Learned estimates of DFT results for materials that may not exist (not simulated directly)

[ML-HSE06 hybrid DFT] amorphous Si0.6Al0.31Sc0.09O1.4N0.267 (remark: a learned potential made the glass): estimated bandgap energy with band tails included = 4.6 eV
[ML-HSE06 hybrid DFT] amorphous Ge9Se33S58 (at.%) (remark: a learned potential made the glass): estimated bandgap without tail states = 2.8 eV
[ML-r²SCAN+D3] amorphous As23Sb20Ga57 (remark: a learned potential made the glass): estimated bandgap without tail states = 1.4 eV
[ML-r2SCAN meta-GGA] amorphous Si0.78Y0.22O1.005N0.59 (remark: a learned potential made the glass): estimated bandgap energy with band tails included = 3.6 eV
[ML-r²SCAN+D3] amorphous Si12As21Sb20Te40Se7 (at.%) (remark: a learned potential made the glass): estimated bandgap without tail states = 1.2 eV
[ML-r2SCAN meta-GGA] amorphous Si0.55Ta0.45O1.702N0.349 (remark: a learned potential made the glass): estimated bandgap energy with band tails included = 2.8 eV
[ML-r2SCAN meta-GGA] amorphous (SiO2)0.601(La2O3)0.231(Y2O3)0.168 (remark: a learned potential made the glass): estimated bandgap energy with band tails included = 4.5 eV
[ML-HSE06 hybrid DFT] amorphous Ga42Si19Sb28Te11 (at.%) (remark: a learned potential made the glass): estimated bandgap without tail states = 1.6 eV